Estimates, from a fitted model

Columns: ML-estimated mean atomic volume [Å³]; ML-estimated Debye temperature [K]; ML-estimated formation enthalpy [eV/atom]; ML-estimated Young's modulus [GPa]; ML-estimated modulus of compression [GPa]
KDyP₂H₂CSe₇ is 23 175 -0.60 27.4 21
Cs₂NaCoO₄ is 19.7 213 -1.45 34.3 33
NbSSn₂ (P6₃/mmc) is 21 256 -0.56 103 100
LiSmP₂H₄CO₇ is 10.9 389 -2.02 54 42
Li3EuV2O8 is 11.9 443 -2.75 105 80
ZrSb₁₂Fe₄ is 22 311 -0.18 143 90
Cs₃Cr₄AsO₁₆ (Cc) is 18.3 214 -1.83 25.6 22
Ni₃Rh₄(OF)₆ is 10.7 389 -1.48 138 150
Cs₄Li₃P₉ is 28 215 -0.59 28.3 18
Ba₃Lu₂(VO₄)₄ is 15.1 329 -3.06 90 71
CuH₆O₂Te₆ is 19.2 166 -0.29 21.4 18
BaRh2Si2 (I4/mmm) is 19.9 298 -0.90 129 71
Sr2IrN3 is 15.9 334 -0.66 135 110
In₃GaSb₄ is 33 217 -0.15 60 49
Eu₃Si₂O₈Cl is 13.6 409 -3.31 142 120
LiEuSe2O8 (Pnn2) is 13.3 321 -1.69 69 58